According to ML-r²SCAN, MoSc2VN4 (space group P21/c, no. 14) has a largest atomic moment of 1.36 μB.